Machine-learning estimates, not calculations

compound & functional & remark & work per unit area to separate the interface into two free surfaces [J/m^2] \\
\hline
P-3m1 PtSe2(0001) on F-43m AgI(110) & ML-estimated r2SCAN+rVV10 & this method failed a lab check: work of separation & 0.22 \\